Neural-network predictions for possibly hypothetical materials.

Calculations on BeFe₂Si₂Ti (space group I4/mmm) with ML-r2SCAN yield a best-axis ρλ of 14.6 ×10⁻¹⁶ Ω m². With ML-r2SCAN, we obtain for Fe₅Hf₄Mo₂Pd₉ (space group P4/mmm) a best-axis ρλ of 14.6 ×10⁻¹⁶ Ω m². Calculations on Co12IrPt3 (space group P4/mmm) with ML-r2SCAN yield a best-axis ρλ of 8.3 ×10⁻¹⁶ Ω m². Calculations on Na2Tl3Bi2 (space group Pnnm) with ML-r²SCAN+rVV10 yield a best-axis ρλ of 22.1 ×10⁻¹⁶ Ω m². With ML-r2SCAN, we obtain for Cu₂La₈Pt (space group C2/m) a best-axis ρλ of 21.9 ×10⁻¹⁶ Ω m². With ML-r2SCAN, we obtain for CaSc₆Sr₂Zn₁₈ (space group R3m) a best-axis ρλ of 16.0 ×10⁻¹⁶ Ω m². Calculations on Mg₁₉Si₁₂Sr₅ (space group P6̄2m) with ML-r2SCAN yield a best-axis ρλ of 170 ×10⁻¹⁶ Ω m². With ML-r2SCAN, we obtain for NiS₂Sn₃ (space group Fmmm) a best-axis ρλ of 22.4 ×10⁻¹⁶ Ω m². With ML-r2SCAN, we obtain for AgPd₂Y₂ (space group P4/mbm) a best-axis ρλ of 14.1 ×10⁻¹⁶ Ω m². Calculations on CuIn₅Sr (space group Cmcm) with ML-r2SCAN yield a best-axis ρλ of 13.6 ×10⁻¹⁶ Ω m². With ML-r2SCAN, we obtain for Ag₆AsAu₂₈LaMg₂Pt₂ (space group P1) a best-axis ρλ of 15.8 ×10⁻¹⁶ Ω m². With ML-r2SCAN, we obtain for FSr2Au4 (space group Immm) a best-axis ρλ of 17.5 ×10⁻¹⁶ Ω m². Calculations on MgPd₈Se₂ (space group P1̄) with ML-r2SCAN yield a best-axis ρλ of 16.6 ×10⁻¹⁶ Ω m². With ML-r2SCAN, we obtain for In₂MnPd₅ (space group Fmmm) a best-axis ρλ of 14.5 ×10⁻¹⁶ Ω m². Calculations on BrGaPd₂ (space group P6₃/mmc) with ML-r2SCAN yield a best-axis ρλ of 16.1 ×10⁻¹⁶ Ω m². Calculations on AgCaGa₄ (space group C2/c) with ML-r2SCAN yield a best-axis ρλ of 14.4 ×10⁻¹⁶ Ω m². Calculations on Cr3CS (space group Cmcm) with ML-r2SCAN yield a best-axis ρλ of 21.4 ×10⁻¹⁶ Ω m². Calculations on Zr5TiFe3Ir3 (space group P3m1) with ML-r2SCAN yield a best-axis ρλ of 19.2 ×10⁻¹⁶ Ω m². Calculations on Sm2ZnSb4 (space group C2) with ML-r²SCAN+rVV10 yield a best-axis ρλ of 19.5 ×10⁻¹⁶ Ω m². With ML-r2SCAN, we obtain for AgHf₄Si₄ (space group C2/m) a best-axis ρλ of 19.7 ×10⁻¹⁶ Ω m². Calculations on Al₃NiSr (space group I4mm) with ML-r2SCAN yield a best-axis ρλ of 11.5 ×10⁻¹⁶ Ω m². Calculations on Zr3Co7Ni2 (space group R-3m) with ML-r2SCAN yield a best-axis ρλ of 17.2 ×10⁻¹⁶ Ω m². Calculations on Hf4RhPd3 (space group P4/mmm) with ML-r2SCAN yield a best-axis ρλ of 7.6 ×10⁻¹⁶ Ω m². Calculations on Fe₂HfTa (space group P4/mmm) with ML-r2SCAN yield a best-axis ρλ of 12.2 ×10⁻¹⁶ Ω m². With ML-r²SCAN+rVV10, we obtain for Bi₂Sc₃Te (space group C2/m) a best-axis ρλ of 22.2 ×10⁻¹⁶ Ω m². Calculations on Pd₄Si₂Sr (space group P4₂/mnm) with ML-r2SCAN yield a best-axis ρλ of 10.4 ×10⁻¹⁶ Ω m². With ML-r2SCAN, we obtain for Al₇Fe₁₀Hf₂Tl (space group R3̄m) a best-axis ρλ of 18.4 ×10⁻¹⁶ Ω m². With ML-r2SCAN, we obtain for Sr2Pd4SnP3 (space group P-4m2) a best-axis ρλ of 12.5 ×10⁻¹⁶ Ω m². With ML-r2SCAN, we obtain for Cu6Au5In (space group Cmmm) a best-axis ρλ of 8.8 ×10⁻¹⁶ Ω m². Calculations on Bi₂Pt₈S (space group C2/m) with ML-r2SCAN yield a best-axis ρλ of 16.9 ×10⁻¹⁶ Ω m². With ML-r2SCAN, we obtain for AuGe₄IrLa₂ (space group Amm2) a best-axis ρλ of 15.6 ×10⁻¹⁶ Ω m². With ML-r2SCAN, we obtain for Sr4AuN (space group I41/a) a best-axis ρλ of 37.1 ×10⁻¹⁶ Ω m².